# Values estimated by a neural network for materials that may not exist (not first-principles results)

formula, space group, system, method, remark, result
mercury zinc sulfide (HgZn₄S₅), "R3m, rhombohedral", "vacancy-mediated zinc self-diffusion, ion charge: 2, path: the easiest", ML-r2SCAN on a learned potential's paths, -, E_m 1.20 eV
AuSb₂As, "P4mm, tetragonal", (001) slab, ML-RPBE, -, CH₃ adsorption energy (RPBE) 1.16 eV
lithium molybdenum oxide (Li₂MoO₄), "Fddd, orthorhombic", -, ML-DFT (r2SCAN), without LO-TO splitting, ω_max(Γ) 938 cm^-1
SrGe/F-terminated diamond (001) interface, -, -, ML-DFT (r2SCAN), -, specific interface energy γ_i -3.56 J m⁻²
tungsten iron cobalt boride (W₃Fe₂CoB), "Fd3̄m, cubic", -, ML-DFT (r2SCAN), -, G 142 GPa
scandium aluminum carbide (Sc₂Al₂C₃), "R3̄m, rhombohedral", (0001) slab, ML-DFT (r2SCAN), -, ionisation energy 3.75 eV
Mo (110)/C40-type TaSi₂ (101̄1), -, -, ML-r2SCAN+rVV10, this method failed a lab check, interfacial cleavage energy 4.32 J m⁻²
Au₆Cu₂Ba intermetallic, "Immm, orthorhombic", -, ML-DFT (r2SCAN), -, Drude plasma frequency 4.59 eV
strontium palladium selenide (SrPdSe), "F4̄3m, cubic", scandium substitutional on strontium (Sc_Sr), ML-hybrid DFT (HSE06), further charges may be stable, (+/0) CTL above the VBM 0.74 eV
Y₄CSn₂, "I4/mmm, tetragonal", (001) slab, ML-r2SCAN+rVV10, -, E_vac − E_F 3.36 eV
Sc₂ZrN₂Se, "P3̄m1, trigonal", (0001) slab, ML-DFT (r2SCAN), -, surface energy 1.27 J m⁻²
ZrAg/AlGaAs₂ (001) interface, -, -, ML-DFT (r2SCAN), -, specific interface energy γ_i -0.48 J m⁻²